Estimates, from a fitted model

# ML-estimated bulk modulus K [GPa]; ML-estimated thermal conductivity [W/mK]; ML-estimated formation enthalpy [eV atom⁻¹]; ML-estimated highest phonon frequency [cm⁻¹]; ML-estimated modulus of rigidity [GPa]
Ag2Hf (Fd-3m, no. 227) is 120, 27, -0.09, 173, 45
Ni4Sb8.7Sn3.3 is 78, 20, -0.23, 215, 40
Ca2As is 49, 2.5, -1.09, 248, 33
Si0.1Ge0.9Ti3C2 is 190, 35, -0.91, 674, 130
Zr1.98Ni2Sn1.02 is 150, 15, -0.64, 258, 66
GaS2 is 30, 4.1, -0.74, 446, 19
Cs0.33Rb1.67 is 2.4, 34, -0.01, 132, 0.80
KGdC2O6 is 61, 1.9, -2.39, 1472, 28
Cr4Ni3AgO12 is 210, 3.9, -1.71, 698, 90
Sr2NiFeO3S is 90, 2.7, -2.12, 609, 46
Ga0.5Fe0.5O2H is 150, 5.4, -1.61, 1920, 71
Sc2Se3 is 56, 2.9, -1.91, 284, 34
Cd2Sc2O5 is 150, 5.4, -2.75, 640, 51
VFe1.1Sb0.9Bi0.1 is 110, 8, -0.19, 297, 53
BaHfP2Se8 is 25, 0.78, -0.90, 460, 13
Al0.14Fe0.86O2H is 140, 5.9, -1.61, 1886, 64
Pt17S18 is 130, 26, -0.42, 467, 36
Nb2KO6 is 90, 2.3, -2.75, 963, 49
Ca5P3O12.025F0.78H0.22 is 90, 2.0, -3.29, 1303, 43
MgSeO3 is 90, 3.1, -1.89, 817, 58
MoBi6La2O15 is 68, 0.9, -1.96, 793, 32
Sc5Si4B3Fe3 is 130, 5.1, -0.75, 581, 90
Rh0.67Co0.33O2 is 200, 13, -0.92, 716, 67
Mn7Ge3 is 80, 4.8, -0.17, 284, 53
K2GeH6 is 15, 1.9, -0.13, 1825, 11
Sr2CaTl2Cu2O8 is 120, 1.9, -1.79, 601, 50
W5In3 is 170, 15, 0.21, 257, 77
ZnBa2Te2O7 is 48, 1.1, -2.08, 755, 24
Ga2HgO4 is 160, 4.2, -1.72, 736, 47
Ge0.09Sn0.91Te is 38, 1.7, -0.30, 67.0, 20
Fe2Cd3Te6 is 32, 1.5, -0.29, 207, 14
MgGeAs2 is 63, 8, -0.34, 313, 27